Estimates for ideal, clean interfaces

| Formula | Method | Remark | Work of separation [J/m²] |
|---|---|---|---|
| Pm-3m TiRe(100) on C2/c BiVO4(010) | surrogate r2SCAN+rVV10 | this method failed a lab check: work of separation | 2.46 |
| Fm-3m Pb(100) on Pm-3m TmMg(100) | surrogate r2SCAN+rVV10 | - | 2.03 |
| Cu3Au(111) on HfSi2(101) (C49 structure) | surrogate r2SCAN+rVV10 | this method has passed no lab check, and failed one on pairs that react | 2.67 |
| Ti3AlC2 (0001) grown on rhombohedral MoS2 (0001) | surrogate r2SCAN+rVV10 | this method failed a lab check: work of separation | 2.89 |